Surrogate-model predictions

According to ML-estimated HSE06, an As_O substitution next to a Li_i interstitial in monoclinic HfO2 [P21/c] (remark: shallow levels aren't counted) has a (0/-2) level measured from the valence band maximum of 5.5 eV.